ML estimates for materials that may not exist (not calculations):

[ML-r2SCAN+rVV10] WN(0001) [P-6m2]/MnF2(100) [P42/mnm] junction (remark: this method failed a lab check): work of separation = 1.73 J/m²
[ML-r2SCAN+rVV10] CuNbO3(021) [C2/m]/HfS3(001) [P21/m] junction (remark: this method failed a lab check): work of separation = 0.32 J/m²
[ML-r2SCAN+rVV10] BaCl2(001) [Pnma]/Ti3Al(10-10) [P63/mmc] junction (remark: this method failed a lab check): work of separation = 1.07 J/m²
[ML-r2SCAN+rVV10] HoAs(100) [Fm-3m]/W(110) [Im-3m] junction, coincidence cell 2 (remark: this method failed a lab check): work of separation = 2.55 J/m²
[ML-r2SCAN+rVV10] MnIr(110) [P4/mmm]/Pt2Si(112) [I4/mmm] junction (remark: this method failed a lab check): work of separation = 4.06 J/m²
[ML-r2SCAN+rVV10] BaZrO3(100) [Pm-3m]/LiF(100) [Fm-3m] junction (remark: this method failed a lab check): work of separation = 1.07 J/m²
[ML-r2SCAN+rVV10] R-3m NaErS2(0001) on P42/mnm MgF2(110) (remark: this method failed a lab check): work of separation = 0.31 J/m²
[ML-r2SCAN+rVV10] TiSe(10-10) [P63/mmc]/MoS2(0001) [P63/mmc] junction (remark: this method failed a lab check): work of separation = 0.32 J/m²
[ML-r2SCAN+rVV10] I4/mcm CoSn2(110) on Pm-3m Cu3Au(111) (remark: this method failed a lab check): work of separation = 2.18 J/m²
[ML-r2SCAN+rVV10] Cmcm La3TaO7(110) on C2/c YNbO4(22-1) (remark: this method failed a lab check): work of separation = 1.60 J/m²
[ML-r2SCAN+rVV10] ZrN(100) [Fm-3m]/RbCl(110) [Fm-3m] junction (remark: this method failed a lab check): work of separation = 0.39 J/m²
[ML-r2SCAN+rVV10] TiN(100) [Fm-3m]/TiB(001) [Pnma] junction, coincidence cell 3 (remark: this method failed a lab check): work of separation = 3.50 J/m²
[ML-r2SCAN+rVV10] P42/mnm MoO2(001) on P63/mmc MoS2(0001) (remark: this method failed a lab check): work of separation = 0.59 J/m²
[ML-r2SCAN+rVV10] TiAl(101) [P4/mmm]/ZrTe2(0001) [P-3m1] junction (remark: this method failed a lab check): work of separation = 1.06 J/m²
[ML-r2SCAN+rVV10] LaPd3(100) [Pm-3m]/TbN(100) [Fm-3m] junction (remark: this method failed a lab check): work of separation = 2.11 J/m²
[ML-r2SCAN+rVV10] Pm-3m FeNi3(100) on P63/mmc MoSe2(0001) (remark: this method failed a lab check): work of separation = 1.39 J/m²
[ML-r2SCAN+rVV10] Fe3Al(111) [Fm-3m]/SrN2O6(111) [Pa-3] junction (remark: this method failed a lab check): work of separation = 2.50 J/m²
[ML-r2SCAN+rVV10] IrO2(100) [P42/mnm]/AlN(10-10) [P63mc] junction (remark: this method failed a lab check): work of separation = 2.74 J/m²
[ML-r2SCAN+rVV10] Ni2Ge(100) [Pnma]/CaF2(110) [Fm-3m] junction (remark: this method failed a lab check): work of separation = 0.80 J/m²
[ML-r2SCAN+rVV10] GeO2(10-11) [P3121]/CdSiAs2(110) [I-42d] junction (remark: this method failed a lab check): work of separation = 1.32 J/m²
[ML-r2SCAN+rVV10] R-3 BaSnF6(01-12) on Fm-3m Rb2O(110), fit 4 (remark: this method failed a lab check): work of separation = 0.83 J/m²
[ML-r2SCAN+rVV10] CaWO4(001) [I41/a]/CsPbF3(100) [Pm-3m] junction (remark: this method failed a lab check): work of separation = 0.55 J/m²
[ML-r2SCAN+rVV10] Cc Cu2SnS3(010) on P63/mmc Ru(10-11) (remark: this method failed a lab check): work of separation = 3.04 J/m²
[ML-r2SCAN+rVV10] TbAs(100) [Fm-3m]/NbTe4(111) [P4/mcc] junction (remark: this method failed a lab check): work of separation = 0.70 J/m²